# Properties predicted by machine learning (not calculations)

At the ML-r²SCAN+rVV10 with HSE06 band edges level, the point defect V_W in ordered W0.75Mo0.25Te2 [No. 187] (remark: further charges may be stable) shows an E(+/0) - E_VBM of 0.31 eV.